Estimated by a model fitted to DFT

[estimated hybrid DFT (HSE06)] ordered Hf0.5Zr0.5O2 in Pc, Ba–N defect pair (Ba_{Hf}–N_{O}), alloy with ordered site occupancy: E_b for (Ba_{Hf}-N_{O})^{3+} formed from Ba_{Hf}^{0} + N_{O}^{3+} (positive means attraction) = 2.48 eV
[ML-predicted hybrid DFT (HSE06)] monoclinic ZrO2 in P21/c, Sc on Zr's site next to interstitial O: E_b for neutral pair from neutral constituents (positive means attraction) = 0.9 eV